Properties predicted by machine learning for known or invented materials.

With ML-r²SCAN, we obtain for a NiGe/β-Ga₂O₃(2̄01) stack an areal energy density of the interface of 1.50 J/m^2.

With ML-r²SCAN, we obtain for a Na/InAs(001) stack an areal energy density of the interface of -0.92 J/m^2.

With ML-r²SCAN, we obtain for an YAu/AlSb(110) stack an areal energy density of the interface of -0.02 J/m^2.

With ML-r²SCAN, we obtain for TiGa3 on ZnTe(110) an areal energy density of the interface of 1.10 J/m^2.

With ML-r²SCAN, we obtain for SrVO3 on InP(110) an areal energy density of the interface of 0.00 J/m^2.

With ML-r²SCAN, we obtain for a Ni₂In/3C-SiC(001) stack an areal energy density of the interface of 0.94 J/m^2.

Calculations on TiC on 4H-SiC(000-1) with ML-r²SCAN yield an areal energy density of the interface of 1.11 J/m^2.

Calculations on NbS on InAlAs2(110) with ML-r²SCAN yield an areal energy density of the interface of 0.23 J/m^2.